# A fitted model's guesses for real and hypothetical materials

Q: What does ML-r2SCAN give for TaPWMo (P4mm)?
A: The bulk modulus is 259 GPa.